Surrogate-model predictions

{"compound": "zincite (ZnO)", "system": "substitutional nickel on the zinc site paired with substitutional tin on the zinc site", "method": "ML-hybrid DFT (HSE06)", "remark": "shallow levels aren't counted", "donor level (0/+) above E_v [eV]": 2.39}
{"compound": "α-quartz SiO2", "space_group": "P3_221, #154", "system": "substitutional calcium on the silicon site paired with a vacant oxygen site", "method": "ML-hybrid DFT (HSE06)", "remark": "shallow levels aren't counted", "double acceptor level (2−/−) above E_v [eV]": 5.29}